Machine-learning estimates, not calculations

Formula	Theory	Remark	Work of separation [J/m²]
HfN (100)/CuNbO$_3$ (021) stack	ML-r²SCAN+rVV10	this method failed a lab check: work of separation	2.07
Rh$_2$P (100)/WN (10-10) stack	ML-r²SCAN+rVV10	-	3.09
Tl (0001)/Mg-terminated aluminium diboride-type MgB$_2$ (0001) interface	ML-r²SCAN+rVV10	this method has passed no lab check, and failed one on pairs that react	1.3
Sr (111)/tugarinovite-type MoO$_2$ (100) interface	ML-r²SCAN+rVV10	this method has passed no lab check, and failed one on pairs that react	2.13
Sc$_3$InN (110)/SrTiO$_3$ (110) stack	ML-r²SCAN+rVV10	this method failed a lab check: work of separation	1.93
TiH$_2$ (101)/LaMg$_2$ (111) stack	ML-r²SCAN+rVV10	-	1.78
HoRh (110)/LaBi (100) stack	ML-r²SCAN+rVV10	-	1.64
Nb (110)/PtO$_2$ (100) stack	ML-r²SCAN+rVV10	this method failed a lab check: work of separation	5.59
Sr (001)/cubic perovskite-type KTaO$_3$ (110) interface	ML-r²SCAN+rVV10	this method failed a lab check: a work of adhesion's change between two substrates	1.15
NiAs (10-11)/MoB$_2$ (01-12) stack	ML-r²SCAN+rVV10	-	3.29
Pm-3m ThRh3(110) on P4/mmm CuAu(001)	ML-r²SCAN+rVV10	-	4.16
V (110)/NbIr (100) stack	ML-r²SCAN+rVV10	-	5.74
ZrGe (010)/CuTe (001) stack	ML-r²SCAN+rVV10	-	1
Au (111)/SrGd$_2$O$_4$ (001) stack	ML-r²SCAN+rVV10	this method failed a lab check: work of separation	0.93
monoclinic BiVO$_4$ (010)/CuCl (100) stack	ML-r²SCAN+rVV10	-	0.74
Fm-3m TiN(100) on P63/mmc MnAs(10-11)	ML-r²SCAN+rVV10	-	1.32
ZrPtGe (101)/Cu$_2$HgGeS$_4$ (110) stack	ML-r²SCAN+rVV10	this method failed a lab check: work of separation	1.81
P63mc AlN(0001)A on P-3m1 MgO2H2(0001)	ML-r²SCAN+rVV10	-	0.66
P213 RhSi(110) on I4/mmm NbGa3(101)	ML-r²SCAN+rVV10	-	2.92
P63/mcm Zr5Al3C(0001) on P63/mmc MoS2(0001)	ML-r²SCAN+rVV10	this method failed a lab check: work of separation	1.38
Ga (001)/Pt$_2$Si (100) stack	ML-r²SCAN+rVV10	-	2.26
NbRh$_3$ (100)/Ru (0001) stack	ML-r²SCAN+rVV10	-	5.37
LaPb$_3$ (100)/FeSi (100) stack	ML-r²SCAN+rVV10	this method failed a lab check: work of separation	2.3
ZrCoBi (110)/La$_2$Zr$_2$O$_7$ (110) stack	ML-r²SCAN+rVV10	-	1.1
I4/m Ta4N5(001) on Pm-3m YPd3(111)	ML-r²SCAN+rVV10	-	2.49
LaCuOS (101)/SnTe (111) stack	ML-r²SCAN+rVV10	-	0.69
BaAg$_5$ (10-10)/LiNbO$_3$ (11-20) stack	ML-r²SCAN+rVV10	this method failed a lab check: work of separation	1.08
V$_3$Ge (110)/CoSn (0001) stack	ML-r²SCAN+rVV10	-	4.8
Nb$_3$Pt (100)/NaF (100) stack	ML-r²SCAN+rVV10	this method failed a lab check: work of separation	0.76
NbRu (110)/SrSnO$_3$ (010) stack	ML-r²SCAN+rVV10	this method failed a lab check: work of separation	3.34
Fm-3m Rh(100) on R-3 BaSnF6(01-12)	ML-r²SCAN+rVV10	this method failed a lab check: work of separation	0.58
NbSi$_2$ (0001)/La$_4$Ti$_3$O$_{12}$ (0001) stack	ML-r²SCAN+rVV10	this method failed a lab check: work of separation	1.13